Machine-learning estimates, not calculations

{"compound": "rock-salt magnesium oxide", "space_group": "Fm3̄m", "system": "Mg-vacancy-assisted migration of Mg-site Ge, doubly negative", "method": "ML-r2SCAN", "migration barrier [eV]": 2.25}
{"compound": "4H-silicon carbide", "space_group": "P6₃mc", "system": "diffusion of interstitial Ta, singly positive", "method": "ML-HSE06", "migration barrier [eV]": 2.67}
{"compound": "ZnO", "space_group": "P63mc", "system": "Cr migration by the interstitial mechanism, wurtzite, charge +1", "method": "ML-HSE06", "migration barrier [eV]": 0.66}
{"compound": "zinc-blende gallium arsenide", "space_group": "F4̄3m", "system": "diffusion of interstitial Ni, doubly positive", "method": "surrogate HSE06", "migration barrier [eV]": 0.64}
{"compound": "YF3", "space_group": "Pnma", "system": "W migration by the interstitial mechanism, orthorhombic, charge +6", "method": "estimated r2SCAN", "migration barrier [eV]": 2.83}
{"compound": "zinc-blende ZnTe", "space_group": "F4̄3m", "system": "Te-vacancy-assisted migration of Te-site S, doubly negative", "method": "ML-estimated r2SCAN", "migration barrier [eV]": 2.13}
{"compound": "orthorhombic nickel monosilicide", "space_group": "Pnma", "system": "Ni-vacancy-assisted migration of Ni-site I", "method": "ML-estimated r2SCAN", "migration barrier [eV]": 2.36}
{"compound": "ordered zinc-blende In₀.₅Ga₀.₅As", "space_group": "P4̄m2", "system": "diffusion of interstitial Hf, singly positive", "method": "surrogate r2SCAN", "migration barrier [eV]": 1.23}
{"compound": "zinc-blende boron nitride", "space_group": "F4̄3m", "system": "B-vacancy-assisted migration of B-site Li, net charge -5", "method": "surrogate r2SCAN", "migration barrier [eV]": 3.08}
{"compound": "HfZrO4", "space_group": "Pc", "system": "Cr migration by the interstitial mechanism, ordered ferroelectric, charge +4", "method": "ML-predicted r2SCAN", "migration barrier [eV]": 2.37}
{"compound": "zinc-blende gallium antimonide", "space_group": "F4̄3m", "system": "Ga-vacancy-assisted migration of Ga-site Lu, triply positive", "method": "surrogate r2SCAN", "migration barrier [eV]": 1.88}
{"compound": "TiC", "space_group": "Fm-3m", "system": "Ag migration by the vacancy mechanism, rock-salt, on C's site, paired with a vacancy of C", "method": "ML-predicted r2SCAN", "migration barrier [eV]": 5.12}
{"compound": "ZnS", "space_group": "F-43m", "system": "Al migration by the interstitial mechanism, zinc-blende, charge +3", "method": "ML-HSE06", "migration barrier [eV]": 1.61}
{"compound": "cuprite cuprous oxide", "space_group": "Pn3̄m", "system": "diffusion of interstitial vanadium, net charge +5", "method": "ML-predicted r2SCAN", "migration barrier [eV]": 1.19}
{"compound": "zinc-blende boron arsenide", "space_group": "F4̄3m", "system": "diffusion of interstitial Sr, doubly positive", "method": "ML-r2SCAN", "migration barrier [eV]": 1.95}
{"compound": "monoclinic zirconia", "space_group": "P2₁/c", "system": "diffusion of interstitial Sn, doubly positive", "method": "ML-predicted HSE06", "migration barrier [eV]": 2.37}